# Values estimated by a neural network for known or invented materials

compound & space group & theory & rigidity modulus [GPa] \\
\hline
Na2Ge3P3 & C2/m & ML-r²SCAN & 19.6 \\
Ca$_{4}$LaMg$_{5}$ & No. 123 & ML-r²SCAN & 16.7 \\